# Predictions of a model fitted to DFT for possibly hypothetical materials (not simulated directly)

formula; space group; functional; direct optical absorption coefficient α at λ = 589 nm [per μm]
monoclinic CsPOCl4; C2, no. 5; ML-r2SCAN+rVV10 shifted to the HSE06 gap; 0.0
Na3PdF12; P-1; ML-r2SCAN shifted to the HSE06 gap; 0.9
rhombohedral LiVF6; R-3, no. 148; ML-r2SCAN shifted to the HSE06 gap; 0.0
tetragonal potassium dichloroiodate(I); I4_1/acd, no. 142; ML-r2SCAN+rVV10 shifted to the HSE06 gap; 0.0
LiZn2InSe4; Cm; ML-r2SCAN+rVV10 shifted to the HSE06 gap; 1.1
tetragonal SrCaO(O2); P4/nmm, no. 129; ML-r2SCAN+U shifted to the HSE06 gap; 0.0
monoclinic C14F14CdMg2O5S2; C2/c, no. 15; ML-r2SCAN+rVV10 shifted to the HSE06 gap; 0.0
CePu3Th4O16; P1; ML-r2SCAN+U shifted to the HSE06 gap; 0.0
orthorhombic Ca3SeS2; Pca2_1, no. 29; ML-r2SCAN+rVV10 shifted to the HSE06 gap; 0.0
Na8TaVH2O10; Pnma; ML-r2SCAN shifted to the HSE06 gap; 0.0
tetragonal Sr2MoO5; I4mm, no. 107; ML-r2SCAN shifted to the HSE06 gap; 0.0
triclinic BaGe7P10; P1, no. 1; ML-r2SCAN shifted to the HSE06 gap; 7.2
triclinic C22H32Na2O16; P-1, no. 2; ML-r2SCAN+rVV10 shifted to the HSE06 gap; 0.0
monoclinic Rb2Na2Eu4Nb2O13; C2/c, no. 15; ML-r2SCAN shifted to the HSE06 gap; 0.0
monoclinic Ag2HgPdF6; P2_1/c, no. 14; ML-r2SCAN shifted to the HSE06 gap; 0.0
monoclinic YCrCl6; C2, no. 5; ML-r2SCAN+U+rVV10 shifted to the HSE06 gap; 0.0
Ba8Hf3ZrMn4S20; P-1; ML-r2SCAN shifted to the HSE06 gap; 0.2
monoclinic Lu2MoO6; C2/c, no. 15; ML-r2SCAN shifted to the HSE06 gap; 0.0
orthorhombic RbAgNpS3; Cmcm, no. 63; ML-r2SCAN+rVV10 shifted to the HSE06 gap; 0.9
Ba5Re3O15Cl; P63cm; ML-r2SCAN shifted to the HSE06 gap; 0.0
rhombohedral K2Ce2PaS6; R-3, no. 148; ML-r2SCAN+rVV10 shifted to the HSE06 gap; 0.3
rhombohedral Bi2OTeS; R-3m, no. 166; ML-r2SCAN shifted to the HSE06 gap; 15.4
monoclinic KRuH2I8; C2/m, no. 12; ML-r2SCAN+rVV10 shifted to the HSE06 gap; 26.8
TiWO5; Cc; ML-r2SCAN+rVV10 shifted to the HSE06 gap; 0.0